Surrogate-model predictions

surrogate HSE06 predicts that the arsenic–hafnium complex (As(In)–Hf(In)) in c-indium oxide has a binding energy (positive if they attract) (As_In(0) + Hf_In(+1) → As_In–Hf_In(+1)) of 0.25 eV.
estimated HSE06 gives the beryllium–fluorine complex (Be(i)–F(i)) in θ-alumina (C2/m) a binding energy (positive if they attract) (Be_i(+2) + F_i(-1) → Be_i–F_i(+1)) of 1.75 eV.
ML-estimated HSE06 gives the silver–carbon complex (Ag(Si)–C(i)) in beta-silicon nitride (remark: shallow levels aren't counted) a transition level above valence band (-1/-2) of 2.94 eV.
ML-predicted r2SCAN gives diffusion of interstitial manganese in Sc2O3 (scandium oxide) (Ia-3) (bixbyite, 2+ charge state) a migration barrier of 1.05 eV.
ML-r2SCAN predicts that vacancy-mediated arsenic diffusion on the zirconium sublattice in ZrO2 (zirconia) (P2_1/c) (monoclinic, 3- charge state) has a migration barrier of 3.17 eV.
estimated HSE06 gives the beryllium–chlorine complex (Be(Si)–Cl(C)) in beta-silicon carbide (remark: shallow levels aren't counted) a transition level above valence band (+1/-1) of 2.22 eV.
surrogate HSE06 predicts that S on C's site next to interstitial Na in C (Fd-3m) (remark: shallow levels aren't counted) has a transition level above valence band (+2/+1) of 2.12 eV.
ML-estimated HSE06 predicts that the aluminum–selenium complex (Al(La)–Se(O)) in hexagonal lanthanum oxide (P-3m1) has a binding energy (positive if they attract) (Al_La(0) + Se_O(+6) → Al_La–Se_O(+6)) of 1.98 eV.
ML-predicted r2SCAN predicts that vacancy-mediated sulfur diffusion on the oxygen sublattice in BeO (beryllium oxide) (P6_3mc) (wurtzite, neutral charge state) has a migration barrier of 5.19 eV.
surrogate r2SCAN gives Ru migration by the interstitial mechanism in HfO2 (Pca21) (polar orthorhombic, charge +2) a migration barrier of 3.05 eV.
ML-estimated r2SCAN gives diffusion of interstitial cobalt in SnO2 (tin dioxide) (P4_2/mnm) (rutile, 1+ charge state) a migration barrier of 0.55 eV.
ML-estimated HSE06 predicts that the antimony–strontium complex (Sb(Mo)–Sr(Mo)) in molybdenite (molybdenum disulfide) (P6_3/mmc) has a binding energy (positive if they attract) (Sb_Mo(-1) + Sr_Mo(0) + h⁺ → Sb_Mo–Sr_Mo(0)) of 0.58 eV.